Predictions of a model fitted to DFT.

| Crystal | Symmetry | Method | Remark | Result |
|---|---|---|---|---|
| Nb2Rh2GaBi | P-3 | ML-r2SCAN meta-GGA | - | distance to the next conduction band 0.15 eV |
| Sr2LaZn3As4 | P-4m2 | ML-r2SCAN meta-GGA | - | interband ε2 (0.5 eV) 8.2 |
| amorphous B2O3-SiO2-Na2O (molar ratio 59.7:31.9:8.4) | - | ML-r2SCAN+rVV10 | a learned potential made the glass | mean coordination of the cations 3.58 |
| V2InB2 | Cmmm | ML-r2SCAN meta-GGA | - | resistivity times mean free path 14.1 ×10⁻¹⁶ Ω m² |